Properties predicted by machine learning for possibly hypothetical materials (not simulated directly).

crystalline NbTiN2 on amorphous SiO2 / ML-r²SCAN (remark: a learned potential made the glass) / unrelaxed work of separation 0.8 J/m²
crystalline SiRhN2 on amorphous HfO2 / ML-r²SCAN (remark: a learned potential made the glass) / unrelaxed work of separation 2.4 J/m²
Al2O3/Bi3Rh interface, with 7 O/nm² at the interface / ML-r²SCAN (remark: a learned potential made the glass) / unrelaxed work of separation 1.9 J/m²
HfO2/largely disordered LaPt interface / ML-r²SCAN (remark: a learned potential made the glass) / unrelaxed work of separation 3.2 J/m²
HfO2/TaSi3 interface / ML-r²SCAN (remark: a learned potential made the glass) / unrelaxed work of separation 1.8 J/m²
Al3Ta on amorphous SiO2 / ML-r²SCAN (remark: a learned potential made the glass) / unrelaxed work of separation 0.8 J/m²
HfO2/Au3Mo interface / ML-r²SCAN (remark: a learned potential made the glass) / unrelaxed work of separation 0.9 J/m²
HfSiO4/largely disordered CaNb interface / ML-r²SCAN (remark: a learned potential made the glass) / unrelaxed work of separation 3.2 J/m²
crystalline MoCaN2 on amorphous ZrO2 / ML-r²SCAN (remark: a learned potential made the glass) / unrelaxed work of separation 2.5 J/m²
crystalline Cd3Cr on amorphous HfSiO4 with 7 O/nm² between them / ML-r²SCAN (remark: a learned potential made the glass) / unrelaxed work of separation 2.0 J/m²
Al2O3/PdNi interface / ML-r²SCAN (remark: a learned potential made the glass) / unrelaxed work of separation 1.3 J/m²
Al2O3/crystalline AgTi interface, with 4.5 O/nm² at the interface / ML-r²SCAN (remark: a learned potential made the glass) / unrelaxed work of separation 2.6 J/m²